A fitted model's guesses.

crystal	space group	case	theory	remark	result
KHfCuAs4Se2S6	Iba2	-	ML-r²SCAN	-	enthalpy of formation -0.66 eV per atom
trigonal Co2Mn2Te3I4O24	P3m1	V_Mn^×, manganese chemical potential at its upper limit	ML-r2SCAN+U	-	defect formation energy 7.14 eV
monoclinic SnBi2AgSe4	P2/m	-	ML-r2SCAN+rVV10	-	predicted bandgap energy 0.00 eV
non-crystalline Si0.65B0.23Al0.12O1.35N0.32	-	-	ML-r2SCAN+rVV10	a learned potential made the glass	Young's modulus (Y) 82 GPa
junction between Al0.4375In0.5625P and AlAs on a (110) Ge substrate	-	-	ML-HSE06 + spin-orbit coupling	this method failed a lab check	barrier height for holes going from In0.5625Al0.4375P to AlAs -0.13 eV
BaRaCuNiO4	P3	-	ML-HSE06	-	predicted bandgap energy 2.35 eV
monoclinic AlLaBaO4	P21/m	-	ML-r²SCAN	-	static relative permittivity 19.5
non-crystalline SnO2–MgO–Ga2O3 (54.2 mol% SnO2, 41.7 mol% MgO, 4.2 mol% Ga2O3)	-	-	ML-r2SCAN+rVV10	a learned potential made the glass	formation energy -2.15 eV per atom
tetragonal Ga2V5Si	I4/mcm	-	ML-r²SCAN	-	enthalpy of formation -0.37 eV per atom
NiAl on ZnO(000-1)	-	-	ML-r2SCAN with HSE06 band edges	this method failed a lab check	electron Schottky barrier -0.03 eV
monoclinic Tl3Sb2FeS6	C2/m	-	ML-r2SCAN+rVV10	-	hole effective mass 0.83 m₀
hexagonal MgRhLa	P-62m	-	ML-r²SCAN	-	room-temperature resistivity 60 micro-ohm cm
triclinic AlFe14MnO24	P1	-	ML-r²SCAN	-	enthalpy of formation -1.82 eV per atom
non-crystalline Al0.83W0.13La0.04O0.92N0.52	-	-	ML-r2SCAN+rVV10	a learned potential made the glass	formation energy -2.40 eV per atom
orthorhombic Re2Ta2Ca3Rb2O13(010)	Cmcm	-	ML-r²SCAN	-	surface energy σ 0.26 J/m2
Pd(111)–anatase-type TiO2(101) interface	-	-	ML-r2SCAN+rVV10 with HSE06 band edges	-	electron Schottky barrier 0.46 eV
amorphous SiO2/HfO2 with an oxide layer of 75% Rb and 25% Mg	-	-	ML-r²SCAN	a learned potential made the glass; this method failed a lab check; the HfO2 is largely crystalline	ΔVth -1.785 V
trigonal CrCuTeO6(11-20)	P312	-	an ML model of the study of adsorption in HSE06 (starting from r2SCAN's structures)	-	adsorption energy E_ads of OH calculated with the HSE06 hybrid functional 0.99 eV
non-crystalline Sn18Ge82 (at.%)	-	-	ML-r2SCAN with HSE06's shift	a learned potential made the glass; this method failed a lab check	predicted Tauc gap energy ET 0.27 eV
non-crystalline C58H15Si27 (density 3.299 g/cm³)	-	-	ML-r2SCAN+rVV10	a learned potential made the glass	formation energy 0.38 eV per atom
non-crystalline In2O3–GeO2–Ga2O3 (82.2 mol% In2O3, 13.1 mol% GeO2, 4.7 mol% Ga2O3)	-	-	ML-r²SCAN	a learned potential made the glass	low-frequency dielectric constant 15.5
orthorhombic Ag2NiBa6	Amm2	-	ML-r2SCAN+rVV10	-	compression modulus 14.3 GPa
hexagonal BOsRh21W3(10-12)	P-6	-	ML-r²SCAN	-	E_ads(F) from r2SCAN -1.13 eV
monoclinic Nb18Fe4O51	C2/m	-	ML-r2SCAN, quasi-harmonic to first order	-	r2SCAN-calculated average linear thermal expansivity at room temperature 3.7 10⁻⁶/K
HfMnRuIr	F-43m	(331) surface	ML-r²SCAN	-	surface energy σ 2.55 J/m2
ScSb(100) [Fm-3m]/PdS2(001) [Pbca] stack	-	-	ML-r2SCAN+rVV10 with HSE06 band edges	this method failed a lab check	electron Schottky barrier 0.20 eV
tetragonal MoLa2O6	I41/acd	V_La	ML-r2SCAN with HSE06 band edges	further charges may be stable	ε(+/0) − Ev 1.39 eV
interface between Ga3Al and amorphous SiO2	-	-	ML-r²SCAN	a learned potential made the glass	ideal work of separation with unrelaxed surfaces 0.35 J/m2
rhombohedral Pu3ScK4O8	R-3m	-	ML-r²SCAN	without LO-TO splitting	ω_max(Γ) 515 cm⁻¹
Ni2V2O7	P21/c	-	ML-r2SCAN+U	-	electron effective mass 10.0 m₀
OsIr2Pb2	P-3m1	-	ML-HSE06	-	predicted bandgap energy 0.00 eV
junction between PbTiO3 and K0.5Na0.5Ta0.25Nb0.75O3 on a (001) SrTiO3 substrate	-	-	an ML model of a dielectric-dependent hybrid + spin-orbit coupling	this method failed a lab check	barrier height for holes going from PbTiO3 to K0.5Na0.5Ta0.25Nb0.75O3 1.21 eV